All values below are estimates from a machine-learned model of what the named method would give, not calculations or measurements. Some random noise has been added.

Note on the 1NN complex of Ta on the Al sublattice with Ca on the Al sublattice in α-Al2O3: complex binding energy (sum of the two neutral formation energies minus that of the neutral pair) with surrogate HSE06 is about 6.4 eV.
Going by surrogate r2SCAN, the best-site segregation energy for the Al-on-Si substitution located at the Si3Ge(001)/amorphous Al2O3 boundary (remark: an idealized interface; a learned potential made the glass) should be -1.3 eV.
The value we adopt for the surrogate r2SCAN interfacial dopant segregation energy of a single N interstitial at the interface that Si(001) forms with Rh (remark: an idealized interface) is about -1.3 eV.
For Fe at an interstitial site sitting between the Co (hcp) film and the SiGe(110) surface (remark: an idealized interface), the segregation energy (negative when the best interface site is more stable than a site inside the semiconductor) expected from surrogate r2SCAN is -2.8 eV.
Next is Ni(111) deposited over 1.1e15 Mg atoms per square centimetre on Y2SiO5(-111) (X2 oxyorthosilicate structure) (remark: not checked against measurements), where surrogate r2SCAN puts the relaxed work of separation (cost per unit area of detaching the film, with the impurity on the more favourable face) at 1.1 J/m2.
Within surrogate r2SCAN, the interface segregation energy for As on the Si sublattice at the interface that Si(110) forms with SrGe (relaxed from COD 2311053) (remark: an idealized interface) comes to about -1.1 eV.
As for the Cu interstitial sitting between the Ni3Sn4 film and the Si(111) surface (remark: an idealized interface), the dopant segregation energy (positive if the dopant prefers the semiconductor interior to every interface site) with surrogate r2SCAN comes out at -1.5 eV.
In the surrogate r2SCAN description of an interface between YPb2 (relaxed from COD 1523371) and Si(001) containing Bi on a host lattice site (remark: an idealized interface), the segregation energy per dopant atom is -1.32 eV.
Density functional theory with surrogate HSE06 puts the interstitial-to-cluster binding energy for the complex formed when the Zr_i defect joins the vacancy-centred N4V cluster in Si (Fd-3m) (remark: all defects neutral) at 1.0 eV.
The binding energy (neutral pair relative to its separate neutral parts, positive if bound) for substitutional Fe on the Ge site and the Sr-on-Si substitution side by side in SiGe (F-43m), according to surrogate HSE06, is about 1.79 eV.
The surrogate HSE06 functional places the binding energy (neutral pair relative to its separate neutral parts, positive if bound) for the nearest-neighbour configuration of one Na atom in an interstitial position and substitutional Ca on the Si site in SiO2 (P3221) at 6.8 eV.
The surrogate r2SCAN result for the segregation energy (dopant energy at the best interface site minus that inside the semiconductor) of the F_i defect at the buried interface of VGe2-covered Si(110) (remark: an idealized interface) is -0.7 eV.
